Rough figures, taken from calculations and perturbed at random

w-AlN, nearest-neighbor pair of an Y_Al substitution and Y on the Al site by approximate HSE06 → Fermi-level-dependent binding energy at the conduction band's bottom -0.06 eV
monoclinic HfO2, Si occupying one Hf site in the first coordination shell of substitutional Y on the Hf site by approximate HSE06 (remark: the host may rearrange around Si_Hf–Y_Hf(+1)) → pair binding energy (Si_Hf(+1) + Y_Hf(0) → Si_Hf–Y_Hf(+1)) 0.85 eV
alpha-Al2O3 (R-3c), C_Al-C_O pair by approximate HSE06 (remark: a level of C_Al–C_O may be missing) → binding energy at E_F = mid-gap 4.43 eV
HfZrO4 (Pc), 1NN complex of substitutional Mg on the Hf site with the Mg-on-Hf substitution, an ordered alloy by approximate HSE06 (remark: the host may rearrange around Mg_Hf–Mg_Hf(-2)) → association energy for Mg_Hf(-1) + Mg_Hf(-1) → Mg_Hf–Mg_Hf(-2) 1.11 eV
wurtzite GaN, Be_i interstitial beside In at a Ga site by approximate HSE06 → defect-pair binding energy for In_Ga(0) + Be_i(+2) → In_Ga–Be_i(+2) 0.29 eV
zincite (ZnO), nearest-neighbor pair of a S_O substitution and Li in place of one Zn atom by approximate HSE06 (remark: a level of Li_Zn(0) may be missing; Li_Zn probably holds its hole too weakly here) → charge-neutral pair binding energy -0.03 eV
4H-SiC, O replacing a C atom next to substitutional Si on the C sublattice by approximate HSE06 → neutral complex dissociation energy 0.91 eV